Estimated by a model fitted to DFT

Formula & Symmetry & System & Method & Remark & Result \\
\hline
4H-SiC & P63mc & N on Si's site next to Ti on Si's site & ML-HSE06 & - & binding energy for N_Si(-1) + Ti_Si(0) → N_Si–Ti_Si(-1) 0.68 eV \\
alpha-Al2O3 & R-3c & nearest-neighbor pair of a Mn interstitial and substitutional Si on the Al sublattice & estimated HSE06 & - & binding energy (attraction positive) for Si_Al(+1) + Mn_i(-1) → Si_Al–Mn_i(0) 1.63 eV \\
monoclinic HfO2 & - & scandium substituting for hafnium next to interstitial nickel & ML-predicted HSE06 & shallow levels aren't counted & thermodynamic charge transition level (0/-1) from the valence band 3.58 eV \\
SiO2 & - & Fe_i carrying total charge 0, α-quartz & estimated r2SCAN & - & activation energy for migration 0.34 eV \\
hexagonal La2O3 & - & As-on-La substitution with the Si_La substitutional defect as its nearest neighbour & ML-predicted HSE06 & shallow levels aren't counted & ε(-3/-5) − E_V 4.83 eV \\
β-Ga2O3 & C2/m & Sr_Ga-Mn_i pair & ML-predicted HSE06 & shallow levels aren't counted & ε(+2/+1) − E_V 1.86 eV \\
wurtzite GaN & P63mc & Mn on Ga's site next to Mn on Ga's site & surrogate HSE06 & - & binding energy (positive if they attract) (Mn_Ga(-1) + Mn_Ga(0) → Mn_Ga–Mn_Ga(-1)) 0.46 eV \\
InGaZnO4 & P2/m & single Na atom replacing Zn with Li at a site normally held by Zn as its nearest neighbour, an ordered alloy & estimated HSE06 & shallow levels aren't counted & ε(0/-1) − E_V 0.68 eV \\
HfZrO4 & Pc & nearest-neighbour configuration of Ag at a site normally held by Zr and the As_Hf substitutional defect, an ordered alloy & estimated HSE06 & - & stabilization energy of the pair in Ag_Zr(-3) + As_Hf(+1) → Ag_Zr–As_Hf(-2) 0.95 eV \\
beta-Si3N4 & P63/m & N vacancy with Hf substituting for Si as its nearest neighbour & estimated HSE06 & shallow levels aren't counted & energy of the 0/-1 transition above the valence band top 2.75 eV \\
ZnTe & F-43m & extra O atom between lattice sites paired with interstitial Li at nearest-neighbour distance & surrogate HSE06 & - & stabilization energy of the pair in Li_i(+1) + O_i(0) → Li_i–O_i(+1) 0.27 eV \\
diamond cubic Si & Fd-3m & nearest-neighbour pair of an extra N atom between lattice sites and the Mn_i defect & ML-HSE06 & shallow levels aren't counted & transition level above valence band (+1/0) 0.6 eV \\
diamond & - & Sb_C-F_i pair & estimated HSE06 & - & binding energy (positive if they attract) (Fermi level at the valence band's top) 1.12 eV \\
tungstenite (WS2) & P63/mmc & 1NN complex of an interstitial Mn atom with Ba substituting for W & estimated HSE06 & - & binding energy evaluated at the conduction band's bottom 1 eV \\
GeO2 & P42/mnm & diffusing Mn interstitials, q = 0, rutile & surrogate r2SCAN & - & energy barrier for diffusion (excluding formation) 0.39 eV \\
bixbyite In2O3 & Ia-3 & vacant In site in the first coordination shell of the Ga_In substitutional defect & estimated HSE06 & - & binding energy (positive if they attract) (Ga_In(0) + v_In(+2) → Ga_In–v_In(+2)) 0.45 eV \\
diamond-cubic Ge & - & 1NN complex of Te occupying one Ge site with substitutional S on the Ge site & surrogate HSE06 & - & binding energy (positive if they attract) (S_Ge(0) + Te_Ge(+2) + 2 e⁻ → S_Ge–Te_Ge(0)) 1.67 eV \\
fcc Au & - & F on the Au site paired with a Au vacancy & ML-estimated r2SCAN & - & migration barrier 0.69 eV \\
zinc-blende InP & - & Ge_In-P_i pair & surrogate HSE06 & shallow levels aren't counted & +2/+1 thermodynamic level below the CBM 0.87 eV \\
litharge-type SnO & - & one H atom in an interstitial position immediately neighbouring the C-on-Sn substitution & estimated HSE06 & - & binding energy (positive if they attract) (C_Sn(0) + H_i(+1) → C_Sn–H_i(+1)) 1.37 eV \\
zinc-blende SiGe & F-43m & first-neighbour pair formed by the As-on-Si substitution and the Ru_Ge substitutional defect, an ordered alloy & surrogate HSE06 & shallow levels aren't counted & +2/+1 level relative to the VBM 0.22 eV \\
wurtzite AlN & - & nearest-neighbor pair of tungsten in place of one aluminum atom and germanium in place of one aluminum atom & estimated HSE06 & shallow levels aren't counted & transition level below conduction band (+3/+2) 3.66 eV \\
CuAu-I ordered InGaAs2 & - & K_Ga-Sn_In complex, an ordered alloy & ML-HSE06 & shallow levels aren't counted & transition level above valence band (+1/0) 0.11 eV \\
BAs & F-43m & interstitial Sb atoms with charge 0, zinc-blende & ML-predicted r2SCAN & - & migration barrier 1.66 eV \\
h-BN & - & substitutional Ca on the B sublattice next to F on the N site & ML-HSE06 & shallow levels aren't counted & (+1/0) level measured from the valence band maximum 3.83 eV \\
B4 ZnO & - & Si on the Zn sublattice and interstitial Cu side by side & estimated HSE06 & - & binding energy when E_F lies at mid-gap -1.01 eV \\